# Machine-learning estimates for known or invented materials (not simulated directly)

BaRhCuSb2 (space group #129) was studied in ML-r2SCAN+rVV10, where its bulk modulus −V(∂P/∂V) equals 80 GPa.